{"compound": "MoNi4 on 3C-SiC(001)", "method": "ML-DFT (r2SCAN)", "interface energy [J/m²]": 1.21}
{"compound": "ZnB2Se4", "space_group": "I-4", "method": "ML-DFT (r2SCAN)", "mean lattice thermal conductivity with one isotope of each element at 300 K by the Boltzmann equation in r2SCAN [W/(m K)]": 12.9}
{"compound": "AcTi2Zn2AsCN8", "space_group": "P21/c, no. 14", "method": "ML-DFT (r2SCAN)", "formation energy [eV per atom]": -0.83}
{"compound": "amorphous Te56Ti44 oxide", "method": "ML-r2SCAN+rVV10", "remark": "a learned potential made the glass", "Young's modulus [GPa]": 62}